| formula | symmetry | method | formation energy [eV per atom] |
|---|---|---|---|
| Ba2Fe5Si3Au4 | Cmm2, #35 | ML-r²SCAN | -0.3 |